Estimated by a model fitted to DFT

B2 NdCd(111) on top of orthorhombic SrSi<sub>6</sub>N<sub>8</sub>(010); estimated r2SCAN+rVV10 (remark: this method failed a lab check: work of separation); W<sub>sep</sub>: 1.96 J/m^2
Pm-3m ZrRu(100) on P-4m2 AlGaAs2(100) [zincblende (110)]; estimated r2SCAN+rVV10 (remark: this method failed a lab check: work of separation); W<sub>sep</sub>: 3.21 J/m^2
trigonal Ni<sub>2</sub>In<sub>3</sub>(0001) on top of cubic AlSb(111)A; estimated r2SCAN+rVV10 (remark: this method failed a lab check: work of separation); W<sub>sep</sub>: 1.44 J/m^2
anticotunnite Cs<sub>2</sub>S(100) on top of orthorhombic MgGeN<sub>2</sub>(010); estimated r2SCAN+rVV10; W<sub>sep</sub>: 0.51 J/m^2
orthorhombic Pd<sub>3</sub>B(110) on top of tetragonal PdHg(101); estimated r2SCAN+rVV10; W<sub>sep</sub>: 2.66 J/m^2
orthorhombic AlInN<sub>2</sub>(010) [wurtzite (10-10)] on top of hexagonal WS<sub>2</sub>(0001); estimated r2SCAN+rVV10; W<sub>sep</sub>: 0.65 J/m^2
Fm-3m NbN(100) on Fmmm Cs2P3(001); estimated r2SCAN+rVV10 (remark: this method failed a lab check: work of separation); W<sub>sep</sub>: 0.36 J/m^2
P63/mmc Hf(10-10) on Fd-3m C(100); estimated r2SCAN+rVV10 (remark: this method failed a lab check: work of separation); W<sub>sep</sub>: 5.06 J/m^2
hexagonal LiPd(0001) on top of fcc Cu(100); estimated r2SCAN+rVV10; W<sub>sep</sub>: 3.08 J/m^2
film of Au(001) on MoB(110) (α-MoB type); estimated r2SCAN+rVV10 (remark: this method has passed no lab check, and failed one on pairs that react); W<sub>sep</sub>: 2.65 J/m^2
Pu2C3-type Y<sub>2</sub>C<sub>3</sub>(100) on top of orthorhombic CaAg(001); estimated r2SCAN+rVV10; W<sub>sep</sub>: 1.6 J/m^2
TaN(11-20) [P-6m2] on top of rhombohedral PdCoO<sub>2</sub>(01-15); estimated r2SCAN+rVV10; W<sub>sep</sub>: 3.74 J/m^2
P-3m1 MgBe2N2(10-11) on P-1 Te3SeO8(001); estimated r2SCAN+rVV10; W<sub>sep</sub>: 0.74 J/m^2
I41/a BaWO4(101) on R-3m Ge4As2Te7(0001); estimated r2SCAN+rVV10; W<sub>sep</sub>: 0.3 J/m^2
film of Au(001) on BaO(110) (rock salt type); estimated r2SCAN+rVV10 (remark: this method failed a lab check: a work of adhesion's change between two substrates); W<sub>sep</sub>: 1.04 J/m^2
hexagonal Cd(10-11) on top of cubic TbHg(100); estimated r2SCAN+rVV10; W<sub>sep</sub>: 2.21 J/m^2
cubic ScB<sub>12</sub>(110) on top of cubic LaZn(110); estimated r2SCAN+rVV10; W<sub>sep</sub>: 3.58 J/m^2
face-centered cubic Au(111) on top of B2 TmTl(111); estimated r2SCAN+rVV10; W<sub>sep</sub>: 2.6 J/m^2
body-centered cubic K(110) on top of hexagonal Hf(0001); estimated r2SCAN+rVV10; W<sub>sep</sub>: 0.94 J/m^2
film of Pd(001) on ZrC(110) (rock salt type); estimated r2SCAN+rVV10 (remark: this method has passed no lab check, and failed one on pairs that react); W<sub>sep</sub>: 4.26 J/m^2
rhombohedral CsICl<sub>2</sub>(10-11) on top of hexagonal PbI<sub>2</sub>(0001); estimated r2SCAN+rVV10; W<sub>sep</sub>: 0.18 J/m^2
Fm-3m ScSe(100) on F-43m LiZnP(110); estimated r2SCAN+rVV10 (remark: this method failed a lab check: work of separation); W<sub>sep</sub>: 0.93 J/m^2
rhombohedral Y<sub>2</sub>C(10-14) on top of hexagonal close-packed Os(10-11); estimated r2SCAN+rVV10; W<sub>sep</sub>: 3.42 J/m^2
cubic Laves phase PrMg<sub>2</sub>(100) on top of hexagonal Ru(10-10); estimated r2SCAN+rVV10; W<sub>sep</sub>: 3.8 J/m^2